Learned estimates of DFT results for materials that may not exist:

an ML model of the study of a defect (r2SCAN+rVV10, against HSE06's band edges) run on orthorhombic TaI2Cl2 (space group Immm), Cu_i (remark: further charges may be stable) finished: defect's formation energy in mid-gap, under the growth that favours it = 0.61 eV
ML-r2SCAN meta-GGA run on orthorhombic B6Te2Pt2O9 (space group Pbcn) finished: predicted band gap = 1.24 eV
ML-r2SCAN+rVV10 with HSE06 band edges run on ML molybdenum diselenide supported on thallium(0001) (remark: this method failed a lab check) finished: electron barrier = 0.36 eV
ML-r2SCAN+rVV10 run on tetragonal ordered CdGe0.5Si0.5As2 (space group I-4) (remark: without LO-TO splitting) finished: top optical phonon = 381 cm-1
an ML model of a dielectric-dependent hybrid+SOC run on interface of β-Al0.75In0.5Ga0.75O3 with β-AlIn0.5Ga0.5O3 grown on β-Al1.25Ga0.75O3(−201) (remark: this method failed a lab check) finished: hole barrier from the first layer into the second = 0.07 eV
ML-r2SCAN meta-GGA run on amorphous Ti75Bi10Ta8Nb7 oxide (remark: a learned potential made the glass) finished: static dielectric constant = 31.0
ML-r2SCAN meta-GGA run on a-ZrO2 covered by crystalline ZrTaN2, with 4.5 interfacial O atoms per nm² (remark: a learned potential made the glass) finished: unrelaxed work of separation = 5.30 J/m²
ML-r2SCAN+rVV10 with HSE06 band edges run on cubic yttrium nitride (100) deposited on cubic zinc selenide (110) finished: valence offset (film less substrate) = 0.38 eV